Note: every value here is a machine-learned estimate of the named method's result; none was calculated or measured. Some random noise has been added.

Note on the Tl(0001)/SnO2-ended cubic perovskite-type BaSnO3(001) interface with 1/4 ML of H (remark: this method failed a lab check: a work of adhesion's change between two substrates): work of separation (relaxed, with the impurity staying on whichever surface gives the lower energy) with ML-r2SCAN+rVV10 is about 0.9 J/m2.
With the ML-r2SCAN+rVV10 functional, the relaxed film-substrate work of separation for the Y(0001)/ZrO2(001) (tetragonal zirconia structure) junction incorporating S at an areal density of 12.7 nm^-2 (remark: this method failed a lab check: a work of adhesion's change between two substrates) works out to about 1.09 J/m².
The ML-r2SCAN+rVV10 prediction for the relaxed work of adhesion of In(101) in contact with VSi-ended A15-type V3Si(001) across an interface containing 1.3e15 atoms/cm² of O (remark: this method has passed no lab check, and failed one on pairs that react) is 1.01 J/m².
The ML-r2SCAN+rVV10 functional places the separation energy per unit area (after relaxation, impurity kept on the side that minimizes the energy) for Tl(0001) on B-ended aluminium diboride-type TaB2(0001) with Si at a coverage of 1.29 ML between them (remark: this method has passed no lab check, and failed one on pairs that react) at 1.0 J/m².
Applied to Pd(111) on ZnO(10-10) (wurtzite structure) with 9.0 atoms/nm² of Cl where the two meet (remark: not checked against measurements), ML-r2SCAN gives the relaxed interfacial work of separation as 0.3 J/m2.
For the relaxed film-substrate work of separation of the Zn(0001)/molybdenum disilicide-type MoSi2(110) interface with F impurities at 1.3e15 cm⁻² (remark: this method has passed no lab check, and failed one on pairs that react), ML-r2SCAN+rVV10 yields 1.1 J/m2.
Estimated relaxed work of separation for Pd(001) on rutile-type RuO2(110) with 9.2 atoms of C per square nanometre where the two meet (remark: this method has passed no lab check, and failed one on pairs that react) (ML-r2SCAN+rVV10): 2.3 J/m2.
System: the Cr(110)/rock salt-type NbN(110) junction incorporating 0.62 ML of F (remark: not checked against measurements); functional: ML-r2SCAN; relaxed interfacial work of separation: 1.1 J/m2.
If ML-r2SCAN is used for an overlayer of Ta(110) on MoSi-ended Mo3Si(001) (A15 structure) with an amount of O equivalent to 0.25 ML at the buried interface (remark: not checked against measurements), the resulting work of separation (relaxed separated slabs minus the joined interface, per unit area, with the impurity on its preferred side) is 2.9 J/m2.
As for Bi(0001) deposited over 1.17 ML of S on Mo-ended cubic perovskite-type SrMoO3(001) (remark: not checked against measurements), the interfacial work of separation (both surfaces relaxed, impurity retained by the one that binds it more strongly) with ML-r2SCAN comes out at about 0.0 J/m2.
Applied to the Cu(111)/tugarinovite-type MoO2(010) interface after the addition of 2.5 atoms of Mg per square nanometre (remark: this method has passed no lab check, and failed one on pairs that react), ML-r2SCAN+rVV10 gives the relaxed adhesion energy (work per area to split the interface, minimized over which surface keeps the impurity) as about 1.4 J/m².
Property: separation energy per unit area (after relaxation, impurity kept on the side that minimizes the energy); system: an overlayer of Ag(111) on TaN-ended Ta2N(-12-11) (ε-Fe2N structure) with F impurities at 1.2e15 cm⁻² at the buried interface (remark: not checked against measurements); ML-r2SCAN value: 0.1 J/m².
For the relaxed adhesion energy (work per area to split the interface, minimized over which surface keeps the impurity) for the Pd(001)/wolframite-type InTaO4(-111) junction incorporating 8.4 atoms/nm² of Mg (remark: this method failed a lab check: a work of adhesion's change between two substrates), the ML-r2SCAN+rVV10 value is 2.38 J/m².
When W(110) in contact with WO2(111) (tugarinovite structure) across an interface containing a sheet density of 3.6e14 Al atoms per cm² (remark: this method has passed no lab check, and failed one on pairs that react) is treated with ML-r2SCAN+rVV10, the interfacial work of separation is 2.4 J/m².
The short answer is that the ML-r2SCAN relaxed separation work (lower of the values for leaving the impurity on the film or on the substrate) for Co(0001) on CeO2(111) (fluorite structure) with 0.43 ML of H trapped beneath the film (remark: not checked against measurements) is 1.0 J/m2.
